# A fitted model's guesses (not calculations)

With ML-HSE06 hybrid DFT, we obtain for BaMgAsF (space group P4/nmm) a high-frequency dielectric constant ε∞ of 5.44. Calculations on non-crystalline 77Ta2O5–23Bi2O3 (mol%) with ML-r²SCAN+rVV10 (remark: a learned potential made the glass) yield a ΔEf of -2.75 eV/atom. With ML-HSE06 hybrid DFT, we obtain for C32H34N4O10 (space group P-1) a predicted VBM–CBM gap of 3.24 eV. Calculations on the YbO2(001) surface (space group I4/mmm) with ML-r2SCAN meta-GGA yield a specific surface energy of 0.80 J/m². Calculations on GdFeGe2Se7 (space group C2) with ML-r2SCAN meta-GGA yield a B0 of 30.7 GPa. Calculations on the LuNbO4(001) surface (space group P2/c) (from the bulk band edges) with ML-r2SCAN meta-GGA yield a VBM depth below vacuum of 7.86 eV. With an ML model of a learned potential, we obtain for amorphous As66Al28Y6 oxide a mass density ρm of 3.43 g/cm3. Calculations on non-crystalline 77.3SiO2–12.3La2O3–10.4Al2O3 (mol%) with ML-r2SCAN meta-GGA (remark: a learned potential made the glass) yield a predicted band gap Eg including band-tail states of 4.41 eV. With ML-r2SCAN meta-GGA, we obtain for LiNb3O8 (space group P21/c) a formation energy from the elements of -2.87 eV/atom. With ML-r²SCAN+rVV10, we obtain for BaPtBi (space group C2/m) a formation energy from the elements of -0.87 eV/atom. With ML-r²SCAN+rVV10 with HSE06 band edges, we obtain for SnS monolayer/ZrC(100) (remark: this method failed a lab check) an electron injection barrier of 1.19 eV. With ML-r²SCAN+rVV10, we obtain for Pb(111) on ThO2(111) (fluorite structure) (remark: this method failed a lab check) an interfacial cleavage energy of 0.46 J/m². Calculations on NaW(O2)F5 (space group Fmm2) with ML-PBEsol+U yield a high-frequency dielectric constant ε∞ of 2.24. Calculations on the (01-15) surface of Mg3(PO4)2 (space group R-3m) (from the bulk band edges) with ML-r2SCAN meta-GGA yield a VBM depth below vacuum of 8.07 eV. Calculations on the In2AlSbTe3(11-2) surface (space group P1) with ML-r2SCAN meta-GGA yield a specific surface energy of 0.39 J/m². Calculations on In2ZrBr2Cl4 (space group C2/m) with ML-r²SCAN+U yield an average electron effective mass of 1.97 m_e.